Machine-learning estimates, not calculations

ML-estimated r²SCAN+rVV10 gives ScGe (001) on top of Ta3S2 (010) an interface separation energy of 0.98 J/m^2.
ML-estimated r²SCAN+rVV10 gives ErMg (100) on top of Ta2C (01-11) an interface separation energy of 2.85 J/m^2.
ML-estimated r²SCAN+rVV10 gives SrPd5 (11-21) on top of TmTl (111) an interface separation energy of 3.17 J/m^2.
ML-estimated r²SCAN+rVV10 gives CuMnAs (001) on top of orthorhombic CaSnO3 (001) (remark: this method failed a lab check: work of separation) an interface separation energy of 1.86 J/m^2.